Task: estimate the ML-DFT (r2SCAN) result for tetragonal SrMnSn [P4/nmm].
Answer: ab-plane effective electron mass 0.4 m_e

Q: What does ML-HSE06 + SOC give for the interface of Si₁₋ₓGeₓ (x = 0.53125) with Ge, pseudomorphic on Si₀.₅Ge₀.₅(001)?
A: The predicted Eg(Si₀.₄₆₈₇₅Ge₀.₅₃₁₂₅) is 1.0 eV.